Machine-learning estimates, not calculations

fcc Al(111)/tetragonal CdSiAs₂(110) by surrogate r²SCAN+rVV10 (remark: this method failed a lab check: work of separation) -> work of separation 0.9 J/m²
Pm-3m ThTe(110) on R-3m TlBiS2(10-11) by surrogate r²SCAN+rVV10 (remark: this method failed a lab check: work of separation) -> work of separation 1.3 J/m²